crystal, theory, remark, predicted Tauc band gap [eV]
amorphous Al37In33Co30 oxide, ML-r2SCAN with HSE06's shift, a learned potential made the glass; this method failed a lab check, 3.46
amorphous Zr₀.₉₂Si₀.₀₈O₂, ML-r2SCAN with HSE06's shift, a learned potential made the glass; this method failed a lab check, 5.12
amorphous B₀.₆₂Ti₀.₂₄Si₀.₁₄O₁.₆₉, ML-r2SCAN with HSE06's shift, a learned potential made the glass; this method failed a lab check, 4.74
amorphous Si₀.₄₈B₀.₂₈Ti₀.₂₄O₁.₈₆, ML-r2SCAN with HSE06's shift, a learned potential made the glass; this method failed a lab check, 4.85
amorphous Ti₀.₆₆Hf₀.₂₇Al₀.₀₇O₁.₉₆₅, ML-r2SCAN with HSE06's shift, a learned potential made the glass; this method failed a lab check, 4.12
amorphous S₀.₇Al₀.₃, ML-r2SCAN with HSE06's shift, a learned potential made the glass; this method failed a lab check, 2.98
amorphous Hf₀.₆₅Nb₀.₁₅La₀.₁₄Al₀.₀₆O₁.₉₇₅, ML-r2SCAN with HSE06's shift, a learned potential made the glass; this method failed a lab check, 4.54
amorphous Al50Y24La14Sc12 oxide, ML-r2SCAN with HSE06's shift, a learned potential made the glass; this method failed a lab check, 5.83
amorphous Se88Hf12 oxynitride with 20% N, ML-r2SCAN with HSE06's shift, a learned potential made the glass; this method failed a lab check, 3.63
amorphous Se₀.₆Ga₀.₃Sb₀.₁, ML-r2SCAN with HSE06's shift, a learned potential made the glass; this method failed a lab check, 1.66
amorphous Zr₀.₈₁Hf₀.₀₉Ba₀.₀₆Al₀.₀₄O₁.₉₂, ML-r2SCAN with HSE06's shift, a learned potential made the glass; this method failed a lab check, 5.16
amorphous Nb₀.₅₅Sc₀.₄₅O₂.₀₅, ML-r2SCAN with HSE06's shift, a learned potential made the glass; this method failed a lab check, 4.37
amorphous Hf52Sc29Mo10Si9 oxide, ML-r2SCAN with HSE06's shift, a learned potential made the glass; this method failed a lab check, 4.15
amorphous Ge₀.₉₃Ti₀.₀₇O₂, ML-r2SCAN with HSE06's shift, a learned potential made the glass; this method failed a lab check, 4.99
amorphous Si₀.₅₁Zr₀.₄₉O₂, ML-r2SCAN with HSE06's shift, a learned potential made the glass; this method failed a lab check, 5.59
amorphous Ti₀.₃₅Ta₀.₃₂Zr₀.₂Al₀.₁₃O₂.₀₉₅, ML-r2SCAN with HSE06's shift, a learned potential made the glass; this method failed a lab check, 4.33
amorphous Ta₀.₅₇In₀.₄₃O₂.₀₇, ML-r2SCAN with HSE06's shift, a learned potential made the glass; this method failed a lab check, 4.34
amorphous Al₀.₇₁La₀.₂₅Pb₀.₀₄O₁.₄₈, ML-r2SCAN with HSE06's shift, a learned potential made the glass; this method failed a lab check, 5.21
amorphous La₀.₅₅Hf₀.₂₉Pb₀.₁Te₀.₀₆O₁.₆₂₅, ML-r2SCAN with HSE06's shift, a learned potential made the glass; this method failed a lab check, 3.85
amorphous Al74Lu14Y12 oxide, ML-r2SCAN with HSE06's shift, a learned potential made the glass; this method failed a lab check, 5.72
amorphous Ta₀.₆₅Zr₀.₃₅O₂.₃₂₅, ML-r2SCAN with HSE06's shift, a learned potential made the glass; this method failed a lab check, 4.74
"amorphous AlSrOxNy (Al:Sr = 64:36, O:N = 53:47)", ML-r2SCAN with HSE06's shift, a learned potential made the glass; this method failed a lab check, 3.47
amorphous Sb₂₂Te₅₄Ti₂₄, ML-r2SCAN with HSE06's shift, a learned potential made the glass; this method failed a lab check, 1.04
amorphous Ge52Ti48 oxide, ML-r2SCAN with HSE06's shift, a learned potential made the glass; this method failed a lab check, 4.49
amorphous S₄₉Sb₁₈Te₃₃, ML-r2SCAN with HSE06's shift, a learned potential made the glass; this method failed a lab check, 0.86
amorphous As₄₁S₃₀Te₂₉, ML-r2SCAN with HSE06's shift, a learned potential made the glass; this method failed a lab check, 1.03
amorphous Hf₀.₅₃Si₀.₃₁Pb₀.₁₆O₁.₈₄, ML-r2SCAN with HSE06's shift, a learned potential made the glass; this method failed a lab check, 4.68
amorphous Ge29Si24P47, ML-r2SCAN with HSE06's shift, a learned potential made the glass; this method failed a lab check, 1.20
amorphous Nb₃₄Sb₇Se₂₇Te₃₂, ML-r2SCAN with HSE06's shift, a learned potential made the glass; this method failed a lab check, 1.46
"amorphous SiMgOxNy (Si:Mg = 87:13, O:N = 40:60)", ML-r2SCAN with HSE06's shift, a learned potential made the glass; this method failed a lab check, 5.00
amorphous Ge₀.₈₂W₀.₀₉Si₀.₀₉O₂.₀₉, ML-r2SCAN with HSE06's shift, a learned potential made the glass; this method failed a lab check, 4.92
amorphous Ge₃₅Se₅₅Te₁₀, ML-r2SCAN with HSE06's shift, a learned potential made the glass; this method failed a lab check, 1.20